Estimates, from a fitted model

# ML-estimated band gap [electron-volts]; ML-estimated bulk modulus [GPa]; ML-estimated volume per atom [Å³]
CsHgSbPbS4 is 2.10 21 28.9
Mg2Ga1.2Al0.8Se5 is 2.63 44 23.4
Eu2ZnGe2Se6O is 1.98 42 25.3
RbAuS2 is 1.84 19 26.9
InC0.06N0.94 is 0.97 130 15.15
SrFeSeO is 1.53 61 20.4
Ba0.01Eu0.99Sb2S4 is 1.19 33 25.0
La2SnSe5 is 0.77 66 25.6
K2AgCl3 is 4.66 23 27.4
KP3(TeO6)2 is 4.47 40 14.10
As2Se0.5S2.5 is 2.16 15 24.1
Ca7Sn3TeO15 is 4.30 120 13.31
CrRh(BiO3)2 [#161] is 1.38 130 12.22
C4H10Br2.25Cl0.75NHf is 3.64 12 13.24
Al2BP3O12 is 8.30 46 12.16
TaCl2.4I1.6 is 1.68 19 29.6